Machine-learning estimates, not calculations

formula & space group & system & theory & remark & result \\
\hline
c-In2O3 & - & (Re_In–S_O) defect complex & surrogate HSE06 & shallow levels aren't counted & charge-state transition level (4+/3+) referenced to the VBM 1.29 eV \\
wurtzite GaN & - & (Co_i–H_i) defect complex & ML-estimated HSE06 & shallow levels aren't counted & charge-state transition level (3+/2+) referenced to the VBM 0.64 eV \\
wurtzite AlN & P63mc & C on Al's site next to Ti on Al's site & estimated HSE06 & shallow levels aren't counted & charge-state transition level (2-/3-) referenced to the VBM 5.13 eV \\
diamond (C) & - & (C_i–Co_i) defect complex & surrogate HSE06 & shallow levels aren't counted & charge-state transition level (+/0) referenced to the VBM 2.39 eV \\
diamond-cubic Ge & Fd-3m, No. 227 & (C_Ge–Te_Ge) defect complex & ML-HSE06 & shallow levels aren't counted & charge-state transition level (+/0) referenced to the VBM 0.5 eV \\
4H-SiC & P6_3mc, No. 186 & (Al_Si–Cr_i) defect complex & ML-predicted HSE06 & shallow levels aren't counted & charge-state transition level (0/-) referenced to the VBM 3.02 eV \\
ceria (CeO2) & Fm-3m & Li on Ce's site next to N on O's site & surrogate HSE06 & shallow levels aren't counted & charge-state transition level (6+/4+) referenced to the VBM 0.46 eV \\
theta-Al2O3 & - & (Nb_Al–Cl_i) defect complex & surrogate HSE06 & shallow levels aren't counted & charge-state transition level (3+/2+) referenced to the VBM 1.1 eV \\
o-HfO2 & Pca2_1, No. 29 & (Ca_Hf–Zr_Hf) defect complex & ML-HSE06 & shallow levels aren't counted & charge-state transition level (0/2-) referenced to the VBM 1.15 eV \\
β-Si3N4 & P63/m & Ga on Si's site next to interstitial H & surrogate HSE06 & shallow levels aren't counted & charge-state transition level (0/2-) referenced to the VBM 4.04 eV \\
monoclinic ZrO2 & - & (S_O–V_Zr) defect complex & surrogate HSE06 & shallow levels aren't counted & charge-state transition level (2-/4-) referenced to the VBM 3.21 eV \\
HfZrO4 & Pc, No. 7 & (Te_O–K_i) defect complex, an ordered alloy & estimated HSE06 & shallow levels aren't counted & charge-state transition level (7+/5+) referenced to the VBM 0.72 eV \\
zinc-blende GaAs & - & (Ge_Ga–V_As) defect complex & estimated HSE06 & shallow levels aren't counted & charge-state transition level (0/-) referenced to the VBM 1.12 eV \\
beta-Ga2O3 & C2/m & Na on Ga's site next to S on O's site & ML-estimated HSE06 & shallow levels aren't counted & charge-state transition level (2+/0) referenced to the VBM 2.11 eV \\
α-quartz SiO2 & - & (N_O–Be_i) defect complex & surrogate HSE06 & shallow levels aren't counted & charge-state transition level (2+/+) referenced to the VBM 0.32 eV \\
c-Si & - & (Ag_Si–Te_Si) defect complex & ML-estimated HSE06 & shallow levels aren't counted & charge-state transition level (0/-) referenced to the VBM 0.91 eV \\
2H-MoS2 & - & (F_S–Sn_Mo) defect complex & estimated HSE06 & shallow levels aren't counted & charge-state transition level (-/2-) referenced to the VBM 1.37 eV \\
alpha-BeO & - & (C_i–Na_i) defect complex & surrogate HSE06 & shallow levels aren't counted & charge-state transition level (-/3-) referenced to the VBM 9.38 eV \\
cubic Sc2O3 & Ia-3 & Mo on Sc's site next to interstitial Fe & estimated HSE06 & shallow levels aren't counted & charge-state transition level (-/2-) referenced to the VBM 5.43 eV \\
CaF2 & Fm-3m & Cl on F's site next to Ni on Ca's site & ML-predicted HSE06 & shallow levels aren't counted & charge-state transition level (+/0) referenced to the VBM 1.98 eV \\
argutite (GeO2) & - & (H_i–H_i) defect complex & surrogate HSE06 & shallow levels aren't counted & charge-state transition level (2+/0) referenced to the VBM 3.52 eV \\
A-type La2O3 & - & (Cr_i–F_i) defect complex & estimated HSE06 & shallow levels aren't counted & charge-state transition level (2+/+) referenced to the VBM 2.08 eV \\
2H-WS2 & - & (C_W–Si_W) defect complex & surrogate HSE06 & shallow levels aren't counted & charge-state transition level (-/2-) referenced to the VBM 0.69 eV \\
Si2N2O & Cmc2_1, No. 36 & (I_N–S_N) defect complex & ML-estimated HSE06 & shallow levels aren't counted & charge-state transition level (3+/+) referenced to the VBM 2.86 eV \\
tetragonal rutile SnO2 & - & (Nb_Sn–Ti_Sn) defect complex & estimated HSE06 & shallow levels aren't counted & charge-state transition level (2+/+) referenced to the VBM 0.09 eV \\
rhombohedral LaAlO3 & R-3c & Cl on O's site next to Si on O's site & ML-HSE06 & shallow levels aren't counted & charge-state transition level (+/0) referenced to the VBM 3.24 eV \\
zincite (ZnO) & - & (Ga_Zn–Co_i) defect complex & ML-estimated HSE06 & shallow levels aren't counted & charge-state transition level (3+/2+) referenced to the VBM 0.74 eV \\
hexagonal BN & - & (F_N–S_N) defect complex & surrogate HSE06 & shallow levels aren't counted & charge-state transition level (0/-) referenced to the VBM 4.32 eV \\
zinc-blende ZnSe & F-43m & Re on Zn's site next to interstitial O & surrogate HSE06 & shallow levels aren't counted & charge-state transition level (0/-) referenced to the VBM 2.37 eV \\
rutile TiO2 & P42/mnm & B on Ti's site next to interstitial O & estimated HSE06 & shallow levels aren't counted & charge-state transition level (2+/+) referenced to the VBM 0.5 eV \\
zircon-type HfSiO4 & - & (La_Si–Zn_Si) defect complex & ML-HSE06 & shallow levels aren't counted & charge-state transition level (2-/3-) referenced to the VBM 2.49 eV \\